formula	space group	functional	result
tetragonal SrTeIrNi$_{2}$	I$\bar{4}$m2, no. 119	ML-DFT (r2SCAN)	cohesive energy 4.4 eV atom⁻¹
In$_{0.125}$Al$_{0.875}$As/MgSe heterostructure on a (001) ZnSe$_{0.25}$Te$_{0.75}$ substrate	-	ML-HSE06+SOC	predicted band gap E$_{g}$ of In$_{0.125}$Al$_{0.875}$As 1.6 eV